A fitted model's guesses:

With ML-r2SCAN meta-GGA, we obtain for IrS2ScSe [Pnma] a predicted band gap Eg of 1.1 eV.
Calculations on MgGa2Se2Br2 [Cc] with ML-r²SCAN+rVV10 yield a hole effective mass of 1.1 m₀.
With ML-r²SCAN+rVV10, we obtain for the (100) surface of Pd5Rh5Zn2 [Pmn2_1] a WF of 5.0 eV.
Calculations on ZrPtGe(001) [Pnma] grown on AgYTe2(101) [P-42_1m] with ML-r²SCAN+rVV10 (remark: this method failed a lab check) yield an interface separation energy of 1.6 J/m2.